- Al2B4Sc (R-3m), (10-14)-oriented surface: ML-RPBE adsorption energy of H by RPBE -0.70 eV
- Ag5In7Sr (Imm2), (101)-oriented surface: an ML model of the study of adsorption in HSE06 (starting from r²SCAN's structures) adsorption energy of COOH by HSE06 -0.77 eV
- C3Cr2U2 (C2/m), (001)-oriented surface: ML-r²SCAN adsorption energy of CO by r2SCAN -2.21 eV
- AgAu7Bi2La10Zn6 (P2_1/m), (101)-oriented surface: ML-RPBE adsorption energy of O by RPBE -2.27 eV
- Sc2Ga4S9 (C2/m), (001) surface: an ML model of the study of adsorption in HSE06+D4 (starting from r²SCAN's structures) adsorption energy of CO by HSE06+D4 -0.32 eV
- GaMn3Ta2 (P6_3/mmc), (0001)-oriented surface: ML-RPBE adsorption energy of CO by RPBE -1.90 eV
- Ir7Ga (I4/mmm), (110) surface: ML-RPBE adsorption energy of C by RPBE 1.38 eV
- MnB4 (Immm), (100) surface: ML-r²SCAN adsorption energy of CO by r2SCAN -2.09 eV
- Ba7Bi23O40 (C2/m), (100)-oriented surface: ML-RPBE adsorption energy of H by RPBE -0.36 eV
- Co2Ge3Y2 (Cmcm), (130)-oriented surface: ML-RPBE adsorption energy of H by RPBE -0.55 eV
- GeTe2 (Fdd2), (120) surface: an ML model of the study of adsorption in HSE06+D4 (starting from r²SCAN+rVV10's structures) adsorption energy of CO by HSE06+D4 -0.20 eV
- Y2CSe (P63/mmc), (10-10) surface: an ML model of the study of adsorption in HSE06+D4 (starting from r²SCAN's structures) adsorption energy of H by HSE06+D4 -0.89 eV
- C2V3 (Cmcm), (130)-oriented surface: ML-r²SCAN adsorption energy of H2O by r2SCAN -0.88 eV
- BiSb3Zr5 (P6_3/mcm), (10-10)-oriented surface: an ML model of the study of adsorption in HSE06+D4 (starting from r²SCAN+rVV10's structures) adsorption energy of S by HSE06+D4 -3.15 eV
- InLa3S (Pnma), (100)-oriented surface: an ML model of the study of adsorption in HSE06+D4 (starting from r²SCAN+rVV10's structures) adsorption energy of O by HSE06+D4 -3.36 eV
- As4Ga2Sr3 (C2/c), (30-1)-oriented surface: an ML model of the study of adsorption in HSE06+D4 (starting from r²SCAN+rVV10's structures) adsorption energy of C by HSE06+D4 4.34 eV
- Bi4Nd2Rh (C2/m), (20-1)-oriented surface: ML-r²SCAN adsorption energy of O by r2SCAN -0.67 eV
- Ga4KPt4 (I422), (100)-oriented surface: ML-RPBE adsorption energy of H by RPBE -0.18 eV
- Mo9Cu7P6 (P-1), (001) surface: ML-RPBE adsorption energy of CO by RPBE -1.27 eV
- AgPt2O4 (Pmmn), (010) surface: ML-RPBE adsorption energy of CO by RPBE -0.75 eV
- GeMg3Nd6Se14 (P3), (0001)-oriented surface: an ML model of the study of adsorption in HSE06+D4 (starting from r²SCAN's structures) adsorption energy of CO by HSE06+D4 -0.60 eV
- Sr3RuSn3 (Pmmn), (001) surface: ML-RPBE adsorption energy of S by RPBE -1.78 eV
- IrTh (Pnma), (010)-oriented surface: ML-r²SCAN adsorption energy of H by r2SCAN -0.67 eV
- O6SnTi2 (P6_3mc), (10-11)-oriented surface: an ML model of the study of adsorption in HSE06+D4 (starting from r²SCAN's structures) adsorption energy of S by HSE06+D4 0.61 eV